Estimates for ideal, clean interfaces

At the ML-estimated r2SCAN+rVV10 level, P4mm BaTiO3(100) on Pnma ThSe2(100) shows an interface separation energy of 0.38 J m-2.
According to ML-estimated r2SCAN+rVV10, a hexagonal Re (0001)/orthorhombic LiC (101) junction (remark: this method failed a lab check: work of separation) has an interface separation energy of 2.21 J m-2.
According to ML-estimated r2SCAN+rVV10, a tetragonal V5Si3 (101)/hexagonal Re (10-10) junction has an interface separation energy of 5.21 J m-2.
According to ML-estimated r2SCAN+rVV10, a cubic ScAl3 (100)/hexagonal K3As (0001) junction (remark: this method failed a lab check: work of separation) has an interface separation energy of 0.58 J m-2.
At the ML-estimated r2SCAN+rVV10 level, a hexagonal Ti5Si3 (0001)/bcc Ta (110) junction shows an interface separation energy of 4.25 J m-2.
According to ML-estimated r2SCAN+rVV10, a B2 TbMg (100)/rock-salt InTe (100) junction has an interface separation energy of 2.26 J m-2.
At the ML-estimated r2SCAN+rVV10 level, a B2 TbMg (111)/monoclinic ZnSiO3 (100) junction (remark: this method failed a lab check: work of separation) shows an interface separation energy of 2.99 J m-2.
At the ML-estimated r2SCAN+rVV10 level, a β-Ta2N (11-2-1)/tetragonal HfO2 (001) junction (remark: this method failed a lab check: work of separation) shows an interface separation energy of 1.98 J m-2.
According to ML-estimated r2SCAN+rVV10, a Heusler Co2MnSn (100)/cubic ZrC (100) junction has an interface separation energy of 3.49 J m-2.
According to ML-estimated r2SCAN+rVV10, a rhombohedral RbDyO2 (10-14)/rhombohedral PrAlO3 (11-20) junction has an interface separation energy of 1.18 J m-2.
According to ML-estimated r2SCAN+rVV10, a SiO2 (100) [P41212]/orthorhombic SnS (100) junction has an interface separation energy of 1.18 J m-2.
At the ML-estimated r2SCAN+rVV10 level, I41/amd Sn(100) on R-3m CaCN2(01-12) (remark: this method failed a lab check: work of separation) shows an interface separation energy of 0.44 J m-2.